Estimated by a model fitted to DFT

## silicon, zinc in place of one silicon atom paired with an iron interstitial
ML-HSE06 results
complex binding energy, Zn_Si(-2) + Fe_i(+1) → Zn_Si–Fe_i(-1): 1.3 eV

## cubic diamond (C), P on C's site next to Se on C's site
surrogate HSE06 results
binding energy (positive if they attract) (P_C(0) + Se_C(0) → P_C–Se_C(0)): 0.8 eV

## monoclinic HfO2, first-neighbour pair formed by the Sc_Hf substitutional defect and Si occupying one Hf site
ML-HSE06 results
binding energy (positive if they attract) (Sc_Hf(-1) + Si_Hf(-2) → Sc_Hf–Si_Hf(-3)): -0.19 eV

## SiGe, ordered as zinc blende (the real alloy is random), V_Ge-Na_i pair
surrogate HSE06 results
association energy for v_Ge(-2) + Na_i(+1) → v_Ge–Na_i(-1): 1.49 eV